Estimated by a model fitted to DFT

Task: estimate the ML-r2SCAN result for Ta(i)^0 in Al2O3 (corundum).
Answer: migration barrier 2.19 eV

Task: estimate the ML-estimated HSE06 result for the nearest-neighbour pair of Zn occupying one Si site and the Nb_Si substitutional defect in α-quartz SiO2.
Answer: defect-pair binding energy for Nb_Si(-1) + Zn_Si(-2) → Nb_Si–Zn_Si(-3) -1.27 eV

Q: What does ML-estimated HSE06 give for interstitial Fe in the +1 charge state in crystalline InGaZnO4, with Ga and Zn ordered in rows?
A: The activation energy for migration is 0.39 eV.

Task: estimate the ML-predicted HSE06 result for one Be atom in an interstitial position and the N_C substitutional defect on neighbouring sites in 3C-SiC.
Answer: charge-conserving binding energy for N_C(+1) + Be_i(0) → N_C–Be_i(+1) 0.33 eV

Q: What does surrogate HSE06 give for interstitial C next to interstitial Li in silicon?
A: The binding energy for E_F pinned at the valence band's top is 0.38 eV.

Q: What does estimated HSE06 give for Ba on Hf's site next to Te on O's site in monoclinic HfO2 (remark: shallow levels aren't counted)?
A: The thermodynamic 0/-2 level above the valence band is 2.73 eV.

Task: estimate the ML-HSE06 result for C on Zr's site next to Ca on Zr's site in monoclinic ZrO2 (space group P21/c).
Answer: neutral-state association energy 1.53 eV

Q: What does estimated HSE06 give for an extra Li atom between lattice sites next to Sc on the Al sublattice in wurtzite AlN (space group P63mc)?
A: The binding energy of the +1 complex is 0.18 eV.

Q: What does ML-estimated HSE06 give for the nearest-neighbour pair of substitutional P on the Si site and F at a site normally held by O in HfSiO4 (space group I41/amd)?
A: The binding energy for all-neutral constituents is 3.75 eV.

Task: estimate the ML-estimated HSE06 result for the nearest-neighbour pair of interstitial Ga and Br at a site normally held by N in wurtzite GaN (space group P63mc).
Answer: neutral complex dissociation energy 0.5 eV

Task: estimate the surrogate HSE06 result for the Mg-on-Ga substitution as a nearest neighbour of the Cd_Ga substitutional defect in beta-Ga2O3.
Answer: E_B (neutral) 0.41 eV

Task: estimate the ML-predicted HSE06 result for La on the Zr sublattice immediately neighbouring substitutional W on the Si site in zircon-type ZrSiO4.
Answer: complex binding energy for total charge 0 0.48 eV

Task: estimate the ML-estimated HSE06 result for a Fe atom at an interstitial site next to a Ni interstitial in bixbyite Y2O3.
Answer: energy released by the reaction Fe_i(+2) + Ni_i(+2) → Fe_i–Ni_i(+4) -1.03 eV

Q: What does ML-HSE06 give for hafnium at a zinc site next to a Na_i interstitial in zinc-blende ZnS (remark: shallow levels aren't counted)?
A: The (+2/+1) level measured from the valence band maximum is 2.03 eV.

Q: What does estimated HSE06 give for Be on B's site next to P on B's site in bulk hexagonal BN?
A: The binding energy at E_F = mid-gap is 2.14 eV.

Task: estimate the ML-estimated r2SCAN result for vacancy-mediated As_C (V_C partner) carrying total charge -1 in C (diamond-cubic).
Answer: migration barrier 8.23 eV